formula	symmetry	case	method	result
Nb3FeO7	P21	at 300 K	ML-r2SCAN+U	monoisotopic lattice thermal conductivity 4.8 W/m-K
DyMoB4	Pbam, No. 55	at 300 kelvin	ML-r2SCAN meta-GGA	monoisotopic lattice thermal conductivity 38 W/m-K
CaNi3(P2S7)2	Cccm, No. 66	at 300 kelvin	ML-r2SCAN+U	monoisotopic lattice thermal conductivity 1.56 W/m-K
CaPrScTe4	Imma, No. 74	at 300 kelvin	ML-r2SCAN+rVV10	monoisotopic lattice thermal conductivity 2.08 W/m-K
AgAuSnO4	Imma	-	ML-r2SCAN meta-GGA	lattice contribution to the thermal conductivity at 300 K (directional average, single isotope per element, r2SCAN + BTE) 2.82 W/m-K
Ag2ZnSiTe4	I-42m	-	ML-r2SCAN+rVV10	lattice contribution to the thermal conductivity at 300 K (directional average, single isotope per element, r2SCAN + BTE) 1.25 W/m-K
In4GeTe4	Pa-3, No. 205	-	ML-r2SCAN+rVV10	lattice contribution to the thermal conductivity at 300 K (directional average, single isotope per element, r2SCAN + BTE) 2.28 W/m-K
CdScCrS4	Imma, No. 74	at 300 kelvin	ML-r2SCAN meta-GGA	monoisotopic lattice thermal conductivity 8.1 W/m-K
Sr2CaUS6	P21/c, No. 14	-	ML-r2SCAN meta-GGA	lattice contribution to the thermal conductivity at 300 K (directional average, single isotope per element, r2SCAN + BTE) 1.56 W/m-K
NaGaSi2N4	Pc, No. 7	-	ML-r2SCAN meta-GGA	lattice contribution to the thermal conductivity at 300 K (directional average, single isotope per element, r2SCAN + BTE) 41 W/m-K
TmYO2ICl	P3m1, No. 156	temperature: 300	ML-r2SCAN+D4	lattice contribution to the thermal conductivity at 300 K (directional average, single isotope per element, r2SCAN + BTE) 9.0 W/m-K
Dy2GaSeS3	R3, No. 146	-	ML-r2SCAN+rVV10	lattice contribution to the thermal conductivity at 300 K (directional average, single isotope per element, r2SCAN + BTE) 2.05 W/m-K
Al8SeS7	P-1	temperature: 300	ML-r2SCAN meta-GGA	lattice contribution to the thermal conductivity at 300 K (directional average, single isotope per element, r2SCAN + BTE) 12.1 W/m-K
H23C24SN5O5	Pnn2, No. 34	-	ML-r2SCAN+rVV10	lattice contribution to the thermal conductivity at 300 K (directional average, single isotope per element, r2SCAN + BTE) 1.53 W/m-K
K3Rb3Nb2O8	P321	-	ML-r2SCAN meta-GGA	lattice contribution to the thermal conductivity at 300 K (directional average, single isotope per element, r2SCAN + BTE) 0.65 W/m-K
CoPdAlO4	P4122, No. 91	at 300 kelvin	ML-r2SCAN+U	monoisotopic lattice thermal conductivity 32.2 W/m-K